ML-HSE06 predicts that NaAuHfO3 in Cm has an optical permittivity ε_opt of 4.32.
ML-r²SCAN predicts that CrY on amorphous HfO2 (remark: a learned potential made the glass; this method failed a lab check) has an effective work function of 3.30 eV.
ML-r²SCAN+rVV10 gives monolayer WSSe (Se side down) supported on tin(101) an unrelaxed interfacial cleavage energy of 0.36 J/m2.
ML-r²SCAN+U gives orthorhombic V4MnO5 in Cmcm, #63 (300 K) a monoisotopic lattice thermal conductivity of 20.9 W/m·K.
ML-r²SCAN+rVV10 predicts that nickel(111) [Fm-3m] on a cadmium sulfide (110) [F-43m] substrate (remark: this method failed a lab check) has a work per unit area to separate the interface into two free surfaces of 1.64 J/m2.
ML-r²SCAN gives SiNi3Sb2S9 in P21/c an αV/3 at 300 K of 12.7 ×10⁻⁶ K⁻¹.
ML-r²SCAN predicts that Al and Si on each other's sites in monoclinic Al2Sr4Si2O11 in C2, #5 (charge: 0) has a swap energy ΔE_swap for two nearby atoms of 1.52 eV.
ML-HSE06 predicts that orthorhombic Pd2MgCeCs2S6(111) in Fmmm, #69 (from the bulk band edges) has an IP of 5.26 eV.
ML-r²SCAN gives triclinic ZnV3RbB2O12 in P-1, #2 (300 K) a monoisotopic lattice thermal conductivity of 1.51 W/m·K.
ML-r²SCAN with HSE06 band edges predicts that phosphorus at the sulfur position (PS) in monoclinic SnCdCu2Se3S in Cm, #8 (remark: further charges may be stable) has a charge-state transition level (0/-1) referenced to the VBM of 0.18 eV.
ML-r²SCAN predicts that cubic Au8Ag4Al3Mg15 in Pm-3, #200 has a formation enthalpy of -0.43 eV per atom.
ML-r²SCAN+rVV10 gives a-Zr–Bi–Si–O–N (22 at.% Zr, 16.7 at.% Bi, 2 at.% Si, 31.4 at.% O and 27.8 at.% N) (remark: a learned potential made the glass) a gravimetric density of 6.69 g cm⁻³.